crystal & space group & theory & electron effective mass m* [mₑ] \\
\hline
triclinic Ca$_{12}$H$_{22}$N$_{10}$O$_8$ & No. 2 & ML-r²SCAN+rVV10 & 0.6 \\
B9H14O6 & Amm2 & ML-r²SCAN+rVV10 & 4 \\
hexagonal Al$_2$Ga$_2$S$_2$Te$_6$Ti & No. 169 & ML-r²SCAN+rVV10 & 2.1 \\
CrP2 & P-6m2 & ML-DFT-r2SCAN & 1.1 \\
GaGe3Se2S & P-1 & ML-HSE06 with spin–orbit coupling & 0.3 \\
orthorhombic Ir$_2$S$_5$Zr & No. 62 & ML-DFT-r2SCAN & 1.1 \\
orthorhombic Ba$_3$Bi$_2$CaTe & No. 71 & ML-r²SCAN+rVV10 & 0.4 \\
monoclinic Be$_{12}$GeSe$_{16}$Zn$_3$ & No. 15 & ML-DFT-r2SCAN & 0.7 \\
Rb2Ni2PdS4 & Fmmm & ML-r²SCAN+rVV10 & 1.3 \\
Cs2NpScGa3BSe10 & P-1 & ML-r²SCAN+rVV10 & 3 \\
NiPdF4 & I41/a & ML-r²SCAN+U & 6 \\
triclinic Br$_8$InK$_3$Na$_3$Rb & No. 1 & ML-r²SCAN+rVV10 & 1.2 \\
orthorhombic Ag$_2$CrO$_4$ & - & ML-DFT-r2SCAN & 3 \\
BaCaInF8 & Cm & ML-DFT-r2SCAN & 18 \\
orthorhombic HfO$_8$P$_2$Sr & No. 36 & ML-DFT-r2SCAN & 2.3 \\
monoclinic BeCaF$_6$Tl$_2$ & No. 15 & ML-DFT-r2SCAN & 0.7 \\
cubic As$_3$Cs$_6$NbO & No. 198 & ML-r²SCAN+rVV10 & 1.3 \\
monoclinic AgH$_{15}$K$_3$Mg$_4$Na$_3$ & No. 7 & ML-DFT-r2SCAN & 0.6 \\
monoclinic CsScSeTe & No. 15 & ML-r²SCAN+rVV10 & 1.1 \\
triclinic BaBe$_2$Mo$_2$O$_8$ & No. 2 & ML-DFT-r2SCAN & 9 \\
KLiBaH4 & Cmcm & ML-DFT-r2SCAN & 0.7 \\
K2(HF)(BF4)F & Cm & ML-DFT-r2SCAN & 0.6 \\
NaPu₂AgF₁₀ & P1̄ & ML-DFT-r2SCAN & 25 \\
tetragonal Gd$_3$LuO$_{16}$Pa$_4$ & No. 115 & ML-DFT-r2SCAN & 4 \\
Na2LiEr3O6 & R-3 & ML-DFT-r2SCAN & 0.5 \\
monoclinic C$_4$H$_6$N$_3$NaO$_6$ & No. 14 & ML-r²SCAN+rVV10 & 8 \\
CdGeAs2 & I-42d & ML-HSE06 with spin-orbit coupling where it matters, over all directions & 0.05 \\
monoclinic Ba$_2$S$_3$ & No. 15 & ML-DFT-r2SCAN & 0.6 \\
C10F8AgClN2 & C2/c & ML-r²SCAN+rVV10 & 4 \\
hexagonal AlGa$_7$S$_{14}$Sr$_2$ & No. 174 & ML-DFT-r2SCAN & 0.5 \\
BaMnO2 & Pnma & ML-r²SCAN+rVV10 & 0.7 \\
orthorhombic CuS$_2$Y & No. 62 & ML-DFT-r2SCAN & 0.9 \\